Output of a DFT surrogate for known or invented materials.

Formula & Space group & Method & Predicted E$_{gap}$ [eV] \\
\hline
SrLaCuS$_3$ (strontium lanthanum copper sulfide) & Cmcm & ML-HSE06 hybrid DFT & 2.34 \\
Hf5Ta2N10 & C2/m & ML-r2SCAN meta-GGA & 1.16 \\